Estimates for ideal, clean interfaces

bcc Ta(110) on a hexagonal La(0001) substrate by ML-estimated r2SCAN+rVV10 => separation work 2.83 J m-2
Fd-3m LaRu2(111) on P4/mmm CoPt(101) by ML-estimated r2SCAN+rVV10 => separation work 3.38 J m-2
rhombohedral Ti8C5(01-12) on a β-PbF2(110) substrate by ML-estimated r2SCAN+rVV10 (remark: this method failed a lab check: work of separation) => separation work 1.49 J m-2
hexagonal WC(10-10) on a rhombohedral RbLuS2(0001) substrate by ML-estimated r2SCAN+rVV10 (remark: this method failed a lab check: work of separation) => separation work 0.49 J m-2
L12 NbRh3(100) on a C15 YPt2(111) substrate by ML-estimated r2SCAN+rVV10 => separation work 4.31 J m-2
Nb(110)/GeO2(101) (rutile structure) stack by ML-estimated r2SCAN+rVV10 (remark: this method failed a lab check: a work of adhesion's change between two substrates) => ideal work of separation (W_sep) 4.52 J m-2
rhombohedral LiCoO2(0001) on a rhombohedral AlF3(10-14) substrate by ML-estimated r2SCAN+rVV10 => separation work 0.93 J m-2
orthorhombic Sr3As4(010) on a rock-salt MgO(100) substrate by ML-estimated r2SCAN+rVV10 => separation work 0.44 J m-2
CsCl-type TmTl(111) on a cubic CdTe(111)B substrate by ML-estimated r2SCAN+rVV10 (remark: this method failed a lab check: work of separation) => separation work 1.63 J m-2
orthorhombic ZrPtGe(100) on a cubic LaRh2(100) substrate by ML-estimated r2SCAN+rVV10 => separation work 3.71 J m-2
cubic LaPb3(111) on a tetragonal BaTe2(101) substrate by ML-estimated r2SCAN+rVV10 (remark: this method failed a lab check: work of separation) => separation work 1.14 J m-2
rock-salt PaAs(100) on a cubic GaN(110) substrate by ML-estimated r2SCAN+rVV10 (remark: this method failed a lab check: work of separation) => separation work 1.69 J m-2
γ′-Cu3Al(021) on a cubic NiAl(110) substrate by ML-estimated r2SCAN+rVV10 => separation work 3.01 J m-2
C2/c SnNb2O6(100) on R-3 MgTiO3(01-12) by ML-estimated r2SCAN+rVV10 => separation work 0.67 J m-2
delafossite PtCoO2(01-12) on a xenotime TbPO4(100) substrate by ML-estimated r2SCAN+rVV10 (remark: this method failed a lab check: work of separation) => separation work 1.21 J m-2
F-43m CdS(100) on P4/nmm SrHBr(001) by ML-estimated r2SCAN+rVV10 => separation work 0.53 J m-2
orthorhombic YGe3(010) on a cubic Co2MnSi(211) substrate by ML-estimated r2SCAN+rVV10 => separation work 3.27 J m-2
B2 TbMg(110) on a cubic Mg2Sn(110) substrate by ML-estimated r2SCAN+rVV10 (remark: this method failed a lab check: work of separation) => separation work 1.51 J m-2
anti-ThCr2Si2-type Gd2BiO2(101) on an orthorhombic YCuS2(001) substrate by ML-estimated r2SCAN+rVV10 (remark: this method failed a lab check: work of separation) => separation work 1.19 J m-2
bcc Cs(111) on a hexagonal MoSe2(0001) substrate by ML-estimated r2SCAN+rVV10 (remark: this method failed a lab check: work of separation) => separation work 0.53 J m-2
fcc Rh(100) on a cubic Fe4N(100) substrate by ML-estimated r2SCAN+rVV10 => separation work 6.61 J m-2
P212121 BaSiO3(001) on Pnma SrZnO2(001) by ML-estimated r2SCAN+rVV10 => separation work 1.38 J m-2
413 MAX phase AlTi4N3(0001) on a tetragonal CuAlS2(101) substrate by ML-estimated r2SCAN+rVV10 (remark: this method failed a lab check: work of separation) => separation work 2.63 J m-2
tetragonal TiSb2(110) on a cubic NaCl(110) substrate by ML-estimated r2SCAN+rVV10 (remark: this method failed a lab check: work of separation) => separation work 0.39 J m-2
Ag(111)/V2C(110) (ζ-Fe2N structure) stack by ML-estimated r2SCAN+rVV10 (remark: this method has passed no lab check, and failed one on pairs that react) => ideal work of separation (W_sep) 2.53 J m-2
rock-salt HoN(100) on a trirutile MgSb2O6(100) substrate by ML-estimated r2SCAN+rVV10 => separation work 1.44 J m-2
tetragonal Mo3B2(201) on a L12 Ni3Si(110) substrate by ML-estimated r2SCAN+rVV10 => separation work 5.12 J m-2
hexagonal Sc5Ge3(10-11) on a rhombohedral RbYS2(10-14) substrate by ML-estimated r2SCAN+rVV10 (remark: this method failed a lab check: work of separation) => separation work 1 J m-2
Pm-3m TmIn3(100) on Pmmn Ag3Sn(001) by ML-estimated r2SCAN+rVV10 => separation work 1.72 J m-2
orthorhombic Ba2PdF6(100) on a cubic CaSe(100) substrate by ML-estimated r2SCAN+rVV10 => separation work 1.17 J m-2
tetragonal V5Si3(101) on a CaCu5-type ThIr5(11-21) substrate by ML-estimated r2SCAN+rVV10 => separation work 5.82 J m-2
β-Mo2N(101) on a hexagonal V2AlC(0001) substrate by ML-estimated r2SCAN+rVV10 => separation work 5.09 J m-2